A fitted model's guesses for known or invented materials (not first-principles results):

According to ML-r²SCAN, YRh2Pt5Al4 (space group #139) has a predicted band-gap energy of 0.0 eV.